Estimated by a model fitted to DFT

ML-estimated r²SCAN+rVV10 gives fcc Pt (110) grown on tetragonal SnO<sub>2</sub> (110) (remark: this method failed a lab check: work of separation) a work of separation of 1.66 J m⁻². ML-estimated r²SCAN+rVV10 predicts that orthorhombic Co<sub>2</sub>Si (001) grown on trigonal Te (10-10) (remark: this method failed a lab check: work of separation) has a work of separation of 2.27 J m⁻².